Crystal	Theory	Mass density ρ_m [g/cm³]
a-Si22Se70S8 (at.%)	an ML model of a learned potential	3.23
a-Ge22Te33S45 (at.%)	an ML model of a learned potential	3.78
a-Si42Sb23Se35 (at.%)	an ML model of a learned potential	4.11
a-Sb24Te44Se32 (at.%)	an ML model of a learned potential	5.58
a-Al2O3–MgO–Ta2O5 (50.4 mol% Al2O3, 45 mol% MgO, 4.7 mol% Ta2O5)	an ML model of a learned potential	3.39
amorphous Ge26Al18Te56	an ML model of a learned potential	4.97
a-Ge24Si4As23Te23Se26 (at.%)	an ML model of a learned potential	4.65
a-Sc2O3-Y2O3 (molar ratio 89:11)	an ML model of a learned potential	4.00
amorphous Sc40Al31Si21Mo8 oxide	an ML model of a learned potential	3.28
a-Ge25As16S59 (at.%)	an ML model of a learned potential	2.86
amorphous Si64Y36 oxynitride with 38% N	an ML model of a learned potential	3.73
a-SiO2–MgO–La2O3 (56.5 mol% SiO2, 30.5 mol% MgO, 13 mol% La2O3)	an ML model of a learned potential	3.62